Approximate values from a learned model for possibly hypothetical materials (not calculations):

ML-r2SCAN meta-GGA run on tetragonal HfTi4Mo5 (space group P4/mmm) finished: solar absorptance at zero transmittance = 33.5 %